Surrogate-model predictions

4H-CSi, Al_C–N_C / ML-estimated hybrid DFT (HSE06) / pair binding energy for Al_C¹⁺ + N_C¹⁺ → (Al_C-N_C)²⁺ (isolated defects minus complex) 0.02 eV